Estimated by a model fitted to DFT

With ML-predicted r2SCAN, we obtain for interstitial bromine diffusion in rhombohedral LaAlO₃ (q = +3) a migration barrier of 2.2 eV. With ML-HSE06, we obtain for a Si_O-Fᵢ pair in β-Ga₂O₃ in C2/m (remark: shallow levels aren't counted) a (+4/+3) defect level above the top of the valence band of 1.01 eV. Calculations on C on Si's site next to Zn on Si's site in zinc-blende SiGe in F-43m (an ordered alloy) with ML-estimated HSE06 yield an association energy ((C_Si–Zn_Si)⁻² from C_Si⁰ + Zn_Si⁻², energy released on pairing) of 0.14 eV. With surrogate r2SCAN, we obtain for interstitial boron diffusion in diamond-cubic C (q = 0) a migration barrier of 1.2 eV. Calculations on C on O's site next to N on O's site in HfSiO4 in I41/amd with ML-predicted HSE06 yield an association energy (Fermi energy at the conduction band edge, energy released on pairing) of -0.57 eV. Calculations on a F_As-Mo_Ga pair in GaAs with ML-estimated HSE06 yield an association energy ((F_As–Mo_Ga)⁺¹ from F_As⁰ + Mo_Ga⁺¹, energy released on pairing) of 1.15 eV. Calculations on interstitial nitrogen diffusion in corundum Al₂O₃ (q = -1) with ML-predicted r2SCAN yield a migration barrier of 1.77 eV. With surrogate HSE06, we obtain for a Si_In-Sn_In pair in InGaZnO₄ in P2/m (ordered alloy structure) an association energy (neutral defects, energy released on pairing) of -0.28 eV. With surrogate HSE06, we obtain for a Ta_Si-Fᵢ pair in sinoite (Si₂N₂O) an association energy ((Ta_Si–Fᵢ)⁺¹ from Ta_Si⁺¹ + Fᵢ⁰, energy released on pairing) of 0.87 eV. Calculations on a Cl_O-Re_Zr pair in monoclinic ZrO₂ with ML-predicted HSE06 (remark: shallow levels aren't counted) yield a (-2/-3) defect level above the top of the valence band of 5.18 eV. With ML-estimated HSE06, we obtain for a Clᵢ-Feᵢ pair in InP (remark: shallow levels aren't counted) a (+2/+1) defect level above the top of the valence band of 0.31 eV. Calculations on vacancy-mediated fluorine diffusion on the oxygen sublattice in rutile TiO₂ (q = +1) with ML-HSE06 yield a migration barrier of 1.94 eV.